Surrogate-model predictions

Formula  Space group  Case  Method  Remark  Result
α-Al2O3  -  first-neighbour pair formed by the Y_Al substitutional defect and N at an interstitial site  ML-predicted HSE06  shallow levels aren't counted  0/-1 ionization level above the VBM 3.65 eV
bulk hexagonal BN  -  N in place of one B atom paired with a missing N atom  ML-HSE06  shallow levels aren't counted  transition level above valence band (+2/+1) 0.04 eV
monoclinic HfO2  P21/c  Lu_Hf substitutional defect in the first coordination shell of the C interstitial  estimated HSE06  -  charge-conserving binding energy for Lu_Hf(-1) + C_i(-3) → Lu_Hf–C_i(-4) -0.43 eV
2H-WS2  P63/mmc  nearest-neighbor pair of a Mn atom at an interstitial site and Ag in place of one W atom  ML-HSE06  -  neutral binding energy 2.96 eV
4H-SiC  -  pair made of P at the Si position and an interstitial vanadium atom  ML-HSE06  -  E$_{bind}$ for E$_F$ at midgap (isolated defects minus complex) -0.18 eV
α-quartz SiO2  -  B on Si's site next to Ca on Si's site  ML-HSE06  shallow levels aren't counted  ε(+2/+1) referenced to the valence band edge 0.13 eV
bixbyite In2O3  -  nearest-neighbor pair of a Co atom at an interstitial site and Hf substituting for In  ML-estimated HSE06  -  binding energy of the complex formed via Hf_In(+1) + Co_i(+2) → Hf_In–Co_i(+3) -0.82 eV
SnO2  P42/mnm  N migration by the interstitial mechanism, rutile, charge +2  surrogate HSE06  -  activation energy for migration 1.27 eV
diamond cubic Si  Fd-3m  interstitial F next to interstitial Na  ML-HSE06  -  pair binding energy for a Fermi level at the valence band's top -0.15 eV
wurtzite GaN  -  substitutional Mn on the Ga sublattice next to substitutional Y on the Ga sublattice  ML-estimated HSE06  -  charge-conserving binding energy for Mn_Ga(-1) + Y_Ga(0) → Mn_Ga–Y_Ga(-1) 0.08 eV
monoclinic ZrO2  -  complex of a Zn_Zr substitution and a Li atom at an interstitial site  ML-HSE06  -  binding energy of the pair in charge state -1 1.23 eV
SnO  -  Fe_int with charge +3, tetragonal  ML-estimated HSE06  -  migration enthalpy 0.74 eV